These notes report only estimates from a machine-learned model of what the named methods would give, not calculations or measurements. Some random noise has been added.

System: Zn on a host lattice site at the buried interface of NbNi3-covered Si(111) (remark: an idealized interface); functional: surrogate r2SCAN; segregation energy (best interface site versus semiconductor bulk, negative values favour pile-up): -1.9 eV.
In this work, the defect binding energy (pair and separate parts all uncharged, positive means bound) for SiGe, ordered as zinc blende (the real alloy is random) containing Cd substituting for Ge and an extra Ru atom between lattice sites as nearest neighbours at the surrogate HSE06 level is 1.7 eV.
For reference, the surrogate HSE06 binding energy (drop in energy from two distant neutral defects to one neutral pair) for In2O3 (Ia-3) with a vacancy on the O sublattice sitting right next to the Cr_In substitutional defect is about -0.9 eV.
The table lists the surrogate HSE06 binding energy (neutral pair relative to its separate neutral parts, positive if bound) for interstitial Cr and the Co_i defect in adjacent positions in the HfZrO4 lattice as 1.0 eV.
When Au(111) in contact with rhombohedral oxyfluoride-type YOF(0001) across an interface containing F impurities at 4.0e14 cm⁻² (remark: this method failed a lab check: a work of adhesion's change between two substrates) is treated with surrogate r2SCAN+rVV10, the work of separation is 0.88 J/m².
Property: complex binding energy (sum of the two neutral formation energies minus that of the neutral pair); system: Mo on the B sublattice adjacent to S occupying one N site in bulk hexagonal BN; surrogate HSE06 value: 3.3 eV.
Note that the surrogate HSE06 neutral binding energy (referenced to the two isolated neutral defects, positive if pairing is favoured) for Ta occupying one Ga site with the Pd_i defect as its nearest neighbour in In0.5Ga0.5As, with In and Ga in alternate (001) planes (the real alloy is mostly random) is 1.4 eV.
Estimated defect-pair binding energy (all species neutral, positive for attraction) for the V_As defect with Si occupying one Al site as its nearest neighbour in zinc-blende AlAs (surrogate HSE06): 0.7 eV.
For reference, the surrogate r2SCAN+rVV10 work of adhesion (energy per area to part the interface into relaxed surfaces, leaving the impurity where the energy is lower) for Ir(111)/ruthenium diboride-type RuB2(110) with N at a dose of 9.1e14 cm^-2 between film and substrate (remark: this method has passed no lab check, and failed one on pairs that react) is 1.33 J/m².
Based on surrogate HSE06, the complex binding energy (sum of the two neutral formation energies minus that of the neutral pair) for zinc-blende AlAs containing the Ti_i defect and a single Cu interstitial as nearest neighbours is estimated at 0.5 eV.
The surrogate r2SCAN prediction for the segregation energy per atom (most stable interface position minus a position inside the semiconductor) of a single H interstitial at the Y5Sn3/Si(001) interface (remark: an idealized interface) is -1.1 eV.
At the surrogate r2SCAN level, the segregation energy for the O interstitial at the buried interface of Pb-covered Si(001) (remark: an idealized interface) is -0.5 eV.
This section concerns the Ba(110)/bixbyite-type Sc2O3(110) interface after the addition of a sheet density of 4.4e14 Mn atoms per cm² (remark: not checked against measurements), whose film-substrate work of separation (including relaxation, with the impurity remaining on the surface where it is more stable) in surrogate r2SCAN is 0.42 J/m².
The surrogate HSE06 prediction for the binding energy of the added interstitial of a vacancy whose nearest neighbours include one S in Si after capturing an interstitial Al atom (remark: all defects neutral) is 5.17 eV.
The surrogate HSE06 number for the neutral-state binding energy of a complex of the Hf_i defect and the Sc interstitial at nearest-neighbour separation in SiGe, ordered as zinc blende (the real alloy is random) is about 1.4 eV.
Note that the surrogate r2SCAN segregation energy (negative when the best interface site is more stable than a site inside the semiconductor) for a single Sc interstitial at the junction of Er5Si3 and SiGe(001) (remark: an idealized interface) is -2.64 eV.
